Estimated by a model fitted to DFT

Formula, Space group, Case, Method, Result
monoclinic ZrO2, -, beryllium–oxygen complex (Be_Zr–O_i), ML-HSE06 hybrid DFT, binding energy (positive if they attract) (Fermi level at the conduction band's bottom) -0.22 eV
cubic Y2O3, Ia-3, carbon–calcium complex (C_O–Ca_Y), ML-HSE06 hybrid DFT, binding energy (positive if they attract) (between neutral defects) 3.22 eV
zinc-blende AlAs, -, Br on As's site next to Si on Al's site, ML-HSE06 hybrid DFT, binding energy (positive if they attract) (Br_As(+1) + Si_Al(+1) → Br_As–Si_Al(+2)) -0.29 eV
beta-SiC, -, iron–nitrogen complex (Fe_i–N_i), surrogate HSE06 hybrid DFT, binding energy (positive if they attract) (between neutral defects) 2.1 eV
zinc oxide ZnO, -, copper–lanthanum complex (Cu_Zn–La_Zn), ML-estimated HSE06 hybrid DFT, binding energy (positive if they attract) (between neutral defects) 0.46 eV
alpha-SnO, P4/nmm, K on Sn's site next to Si on O's site, ML-estimated HSE06 hybrid DFT, binding energy (positive if they attract) (K_Sn(-1) + Si_O(+4) + h⁺ → K_Sn–Si_O(+4)) 2.2 eV
zinc-blende GaAs, F-43m, Cu on Ga's site next to interstitial F, ML-estimated HSE06 hybrid DFT, binding energy (positive if they attract) (Cu_Ga(-1) + F_i(-1) → Cu_Ga–F_i(-2)) -0.06 eV
cubic BAs, F-43m, copper–fluorine complex (Cu_i–F_i), ML-estimated HSE06 hybrid DFT, binding energy (positive if they attract) (Cu_i(+1) + F_i(-1) → Cu_i–F_i(0)) 0.9 eV
zinc-blende ZnSe, F-43m, Ta on Zn's site next to interstitial K, estimated HSE06 hybrid DFT, binding energy (positive if they attract) (between neutral defects) 0.7 eV
beta-Ga2O3, C2/m, interstitial Ni next to interstitial O, ML-predicted HSE06 hybrid DFT, binding energy (positive if they attract) (Ni_i(0) + O_i(0) → Ni_i–O_i(0)) 1.7 eV
wurtzite AlN, P63mc, interstitial Li next to interstitial Mn, ML-predicted HSE06 hybrid DFT, binding energy (positive if they attract) (between neutral defects) 1.19 eV
anatase TiO2, I4_1/amd, hafnium–tellurium complex (Hf_Ti–Te_O), ML-predicted HSE06 hybrid DFT, binding energy (positive if they attract) (Hf_Ti(0) + Te_O(+8) → Hf_Ti–Te_O(+8)) -0.05 eV
2H-MoS2, -, sodium–copper complex (Na_Mo–Cu_i), ML-HSE06 hybrid DFT, binding energy (positive if they attract) (Fermi level at mid-gap) 1.46 eV
HfZrO4, Pc, "Ba on Hf's site next to Ge on Zr's site, an ordered alloy", surrogate HSE06 hybrid DFT, binding energy (positive if they attract) (Ba_Hf(0) + Ge_Zr(0) → Ba_Hf–Ge_Zr(0)) 1.23 eV
α-quartz SiO2, P3_221, niobium–sulfur complex (Nb_Si–S_O), estimated HSE06 hybrid DFT, binding energy (positive if they attract) (between neutral defects) 0.65 eV
quartz-type GeO2, -, selenium–sodium complex (Se_O–Na_i), surrogate HSE06 hybrid DFT, binding energy (positive if they attract) (Se_O(+2) + Na_i(+1) → Se_O–Na_i(+3)) -1.01 eV